Predictions of a model fitted to DFT for real and hypothetical materials (not calculations).

Calculations on TaCoSr2O6 (Fm-3m, no. 225) with ML-r²SCAN+U yield a static relative permittivity of 20.7.
Calculations on K2MgBr4·H2O (Pnma, no. 62) with ML-DFT (r2SCAN) yield a static relative permittivity of 7.1.
Calculations on WNiBa2O6 (I4/m, no. 87) with ML-r²SCAN+U, with HSE06's ε∞ yield a static relative permittivity of 19.8.
With ML-r²SCAN+U and HSE06, we obtain for Ca15Zn5Co8O32 (Cm) a static relative permittivity of 18.1.
With ML-DFT (r2SCAN), we obtain for CaK2O2 (Pbcn, no. 60) a static relative permittivity of 9.3.
Calculations on MnC4O6 (P42/mnm, no. 136) with ML-r²SCAN and HSE06 yield a static relative permittivity of 4.54.
Calculations on Ga2Sr2As2SeS (P21, no. 4) with ML-DFT (r2SCAN) yield a static relative permittivity of 14.0.
Calculations on CaK2P4O12 (I-4, no. 82) with ML-PBE0 yield a static relative permittivity of 6.40.